Estimated by a model fitted to DFT

{"formula": "monoclinic Ba₂ZnO₃(001) on top of tetragonal TaBO₄(110)", "xc": "ML-predicted r2SCAN+rVV10", "work of separation [J m⁻²]": 1.06}
{"formula": "Cmc21 Cs2S3(110) on P-3m1 BaMg2As2(0001)", "xc": "ML-predicted r2SCAN+rVV10", "work of separation [J m⁻²]": 0.32}